Estimates from a network trained on simulations for known or invented materials (not first-principles results).

Compound; Functional; Remark; n(633 nm)
amorphous Ta43Al42Hf15 oxide; ML-r²SCAN with HSE06's shift; "a learned potential made the glass; this method failed a lab check"; 1.951
amorphous Zr88Hf7Al5 oxide; ML-r²SCAN with HSE06's shift; "a learned potential made the glass; this method failed a lab check"; 2.180
amorphous Zn56Ba37Zr7 oxide; ML-r²SCAN with HSE06's shift; "a learned potential made the glass; this method failed a lab check"; 1.983
melt-quenched amorphous Si–Zn–O (22.2 at.% Si, 16.7 at.% Zn and 61.1 at.% O); ML-r²SCAN with HSE06's shift; "a learned potential made the glass; this method failed a lab check"; 1.622
amorphous Ge75W25 oxide; ML-r²SCAN with HSE06's shift; "a learned potential made the glass; this method failed a lab check"; 1.711
melt-quenched amorphous Al–Sr–Si–O (28.2 at.% Al, 10.4 at.% Sr, 2.9 at.% Si and 58.5 at.% O); ML-r²SCAN with HSE06's shift; "a learned potential made the glass; this method failed a lab check"; 1.653
melt-quenched amorphous Si–Zr–O–N (24.4 at.% Si, 12.5 at.% Zr, 41.6 at.% O and 21.5 at.% N); ML-r²SCAN with HSE06's shift; "a learned potential made the glass; this method failed a lab check"; 1.949
amorphous Ge72Zn19In9 oxide; ML-r²SCAN with HSE06's shift; "a learned potential made the glass; this method failed a lab check"; 1.783
melt-quenched amorphous Ta–Y–O (18 at.% Ta, 14.8 at.% Y and 67.2 at.% O); ML-r²SCAN with HSE06's shift; "a learned potential made the glass; this method failed a lab check"; 2.062
amorphous La38Hf36Ti26 oxide; ML-r²SCAN with HSE06's shift; "a learned potential made the glass; this method failed a lab check"; 2.117
melt-quenched amorphous Si–Ba–O–N (27.4 at.% Si, 12.3 at.% Ba, 47.1 at.% O and 13.3 at.% N); ML-r²SCAN with HSE06's shift; "a learned potential made the glass; this method failed a lab check"; 1.706
melt-quenched amorphous Ge–Bi–Ti–O (14.4 at.% Ge, 10.5 at.% Bi, 10.2 at.% Ti and 64.9 at.% O); ML-r²SCAN with HSE06's shift; "a learned potential made the glass; this method failed a lab check"; 2.110
melt-quenched amorphous SiB1.143C0.857N0.571 (mass density 2.394 g cm⁻³); ML-r²SCAN with HSE06's shift; "a learned potential made the glass; this method failed a lab check"; 2.88
melt-quenched amorphous Al–Si–Ca–O (23.4 at.% Al, 10.2 at.% Si, 5.5 at.% Ca and 60.9 at.% O); ML-r²SCAN with HSE06's shift; "a learned potential made the glass; this method failed a lab check"; 1.619
melt-quenched amorphous Al–Na–O (37.2 at.% Al, 4.6 at.% Na and 58.2 at.% O); ML-r²SCAN with HSE06's shift; "a learned potential made the glass; this method failed a lab check"; 1.641
amorphous Si57B43 oxynitride with 50% N; ML-r²SCAN with HSE06's shift; "a learned potential made the glass; this method failed a lab check"; 1.711